formula	theory	remark	result
junction between Ga₀.₆₈₇₅In₀.₃₁₂₅As and In₀.₀₆₂₅Al₀.₁₂₅Ga₀.₈₁₂₅As on GaAs(001)	ML-HSE06 + spin-orbit coupling	this method failed a lab check	CBO (In₀.₀₆₂₅Al₀.₁₂₅Ga₀.₈₁₂₅As − In₀.₃₁₂₅Ga₀.₆₈₇₅As) 0.32 eV
junction between AlSb and GaSb₀.₉₃₇₅As₀.₀₆₂₅ on In₀.₆₂₅Ga₀.₃₇₅Sb(001)	ML-HSE06 + spin-orbit coupling	this method failed a lab check	CBO (GaAs₀.₀₆₂₅Sb₀.₉₃₇₅ − AlSb) -0.75 eV